Values estimated by a neural network for real and hypothetical materials:

ML-HSEsol run on SrLaCdSbO6 (Pc) finished: estimated bandgap = 4.25 eV
ML-r²SCAN run on ZnV4O11 (C2/m), (100) surface finished: surface energy σ = 0.40 J m-2
ML-r²SCAN run on LaCuIr6O13 (R-3m) finished: formation enthalpy = -1.08 eV atom⁻¹
ML-r²SCAN run on HfTh4ZrN8 (P-3m1) finished: effective mass of holes = 0.85 m0
ML-r2SCAN+rVV10 run on K6Gd6SbP7Se32 (P-1) finished: m_e* = 3.1 m0
ML-r²SCAN run on Ti2Nb6Ga4CN3 (P-62m) finished: electrical resistivity at 300 K = 59 μΩ-cm
ML-HSE06 run on LiAgTe2O2F10 (P3m1) finished: estimated bandgap = 3.21 eV
ML-r2SCAN+U run on BaRa3Cu4O8 (P1) finished: effective mass of holes = 1.28 m0
ML-r²SCAN run on Sr2Ir3AuGa4 (P-4m2) finished: modulus of rigidity = 30.3 GPa
ML-HSE06 run on Ba7AgGa5Se15 (P31c) finished: ε_∞ = 5.58
ML-r²SCAN run on W2Cu (I4/mmm), (105) surface finished: surface energy σ = 3.14 J m-2
ML-r²SCAN run on rubidium silicide (I41/acd), (100) surface, from the bulk band edges finished: VBM depth below vacuum = 2.21 eV
ML-r²SCAN run on K2BiSi3O9 (R3) finished: bulk modulus B_0 = 52 GPa
ML-r2SCAN with HSE06 band edges run on AuSn deposited on diamond(001) (remark: this method failed a lab check) finished: n-type Schottky barrier height = 4.53 eV
ML-r2SCAN+rVV10 run on K3TbBr6 (P-6) finished: static dielectric constant ε_0 = 6.30
ML-r²SCAN run on Li7Mg3Zr9Pd5 (C2/m) finished: bulk modulus B_0 = 68 GPa